# Surrogate-model predictions for known or invented materials

Q: What does ML-r²SCAN give for Mg2CoCr3S8 [R-3m, rhombohedral] (remark: without LO-TO splitting)?
A: The highest zone-center phonon frequency is 393 cm⁻¹.